Surrogate-model predictions (not calculations).

| Formula | Symmetry | System | Method | Remark | Result |
|---|---|---|---|---|---|
| trigonal La$_{6}$O$_{10}$ | #162 | lanthanum-on-oxygen antisite | ML-DD-RSH-CAM | further charges may be stable | acceptor ionization energy (−1/0) 4.69 eV |
| cubic Ga$_{3}$NiAs$_{4}$ | #215 | - | ML-DFT (r2SCAN) | - | estimated VBM–CBM gap 0.00 eV |
| amorphous TaO$_{2.14}$N$_{0.24}$/silicon stack | - | - | ML-r²SCAN with hybrid band edges | a learned potential made the glass; this method failed a lab check | conduction-edge offset (Ta$_{1}$O$_{2.14}$N$_{0.24}$ relative to Si) 0.48 eV |
| Fd-3m Pd$_{13}$Te$_{3}$(100)/Fm-3m lead selenide (111) contact, coincidence cell 4 | - | - | ML-r²SCAN+rVV10 with HSE06 band edges | this method failed a lab check | E$_{c}$ − E$_{F}$ at the interface 0.06 eV |
| CuAu(101) on Ti-ended Ti3SiC2(0001) (312 MAX structure) | - | - | ML-r²SCAN+rVV10 | this method failed a lab check | separation work 4.16 J m-2 |
| amorphous SiO$_{2}$–HfO$_{2}$ dielectric stack incorporating a layer of In–Gd–O with cation fractions of 75% In and 25% Gd | - | - | ML-DFT (r2SCAN) | a learned potential made the glass; this method failed a lab check; the HfO2 is largely crystalline | threshold voltage shift -0.222 V |
| rhombohedral BiCr$_{2}$Tl$_{3}$Br$_{12}$Cl$_{6}$ | #148 | - | ML-r²SCAN+rVV10 | - | E$_{form}$ -0.92 eV/atom |
| orthorhombic Ni$_{4}$SrPr$_{2}$ | #46 | - | ML-DFT (r2SCAN) | - | E$_{form}$ -0.13 eV/atom |
| trigonal Sn$_{2}$Zn$_{2}$SrBa | #164 | - | ML-hybrid DFT (HSE06) | - | estimated VBM–CBM gap 0.00 eV |
| LaAg2As2 | I4/mmm | - | ML-DFT (r2SCAN) | - | estimated VBM–CBM gap 0.00 eV |
| monoclinic Zn$_{2}$CaK$_{2}$O$_{4}$ | #12 | - | ML-DFT (r2SCAN) | - | electron band mass 0.41 mₑ |
| non-crystalline Ge$_{48}$S$_{33}$Te$_{19}$ | - | - | ML-r²SCAN+rVV10 | a learned potential made the glass | Young's modulus of elasticity 30.5 GPa |
| monoclinic BiAg$_{2}$NiInO$_{6}$ | #10 | - | ML-DFT (r2SCAN) | - | shear modulus 29.4 GPa |
| Pm-3m TmIn$_{3}$(111)/Fm-3m calcium oxide (100) contact | - | - | ML-r²SCAN+rVV10 with HSE06 band edges | this method failed a lab check; 4f levels left out | E$_{c}$ − E$_{F}$ at the interface 1.53 eV |
| indium(101) on top of lead(II) oxide (001) | - | - | ML-r²SCAN+rVV10 | this method failed a lab check | separation work 0.37 J m-2 |
| triclinic GaAl(H$_{2}$Se)RbCl$_{5}$·H$_{2}$O | #1 | - | ML-hybrid DFT (HSE06) | - | estimated VBM–CBM gap 5.52 eV |
| non-crystalline 68.3HfO$_{2}$–22Y$_{2}$O$_{3}$–9.8CaO (mol%) | - | - | ML-DFT (r2SCAN) | a learned potential made the glass | static relative permittivity 18.7 |
| KZnAsO4 | I-4 | - | ML-DFT (r2SCAN) | - | estimated VBM–CBM gap 3.94 eV |
| rhombohedral Sc$_{8}$Mg$_{3}$Gd (0001) surface | #160 | - | an ML model of the study of adsorption in HSE06 (starting from r²SCAN's structures) | - | O adsorption energy (HSE06) -3.54 eV |
| P4/mmm titanium aluminide (001)/Pnma scandium aluminate (001) contact | - | - | ML-r²SCAN+rVV10 with HSE06 band edges | this method failed a lab check | E$_{c}$ − E$_{F}$ at the interface 2.01 eV |
| monoclinic ZnAuCu$_{4}$ | #11 | - | ML-DFT (r2SCAN) | - | compression modulus 151 GPa |
| P3121 Te(10-10) on P63/mcm Sc5Si3(0001) | - | - | ML-r²SCAN+rVV10 | this method failed a lab check | ideal work of separation (W$_{sep}$) 2.67 J m-2 |
| Gd5Co2O12 | P1 | (001) surface | ML-r²SCAN+U | - | surface energy γ 1.12 J m-2 |
| Fd-3m PrMg$_{2}$(100) on top of R-3m cesium oxide (0001) | - | - | ML-r²SCAN+rVV10 | this method failed a lab check | ideal work of separation (W$_{sep}$) 0.27 J m-2 |
| tetragonal ThBi$_{2}$S$_{4}$Te (201) surface | #123 | - | ML-r²SCAN+rVV10 | - | ionisation energy 5.38 eV |
| monoclinic In$_{2}$Hf$_{5}$B$_{8}$ (001) surface | #12 | - | ML-DFT (r2SCAN) | - | surface energy γ 0.50 J m-2 |
| orthorhombic Ni$_{4}$BaAs$_{2}$ (201) surface | #65 | - | ML-DFT (r2SCAN) | - | WF 3.54 eV |
| I4/mmm molybdenum disilicide (101)/Cmc2$_{1}$ disilicon dinitride oxide (010) contact | - | - | ML-r²SCAN+rVV10 with HSE06 band edges | this method failed a lab check | E$_{c}$ − E$_{F}$ at the interface 3.87 eV |
| non-crystalline Si$_{0.81}$Al$_{0.19}$O$_{0.874}$N$_{0.687}$ | - | - | ML-r²SCAN+rVV10 | a learned potential made the glass | Young's modulus of elasticity 158 GPa |
| orthorhombic Co$_{3}$TiP$_{2}$ | #26 | - | ML-DFT (r2SCAN) | - | compression modulus 229 GPa |
| hexagonal NbAs | #194 | As–Nb antisite pair, charge: 0 | ML-DFT (r2SCAN) | - | E$_{f}$ (close antisite pair) 6.58 eV |
| non-crystalline Ge$_{15}$S$_{57}$Ag$_{28}$ | - | - | ML-r²SCAN+rVV10 | a learned potential made the glass | dens. 4.60 g/cm³ |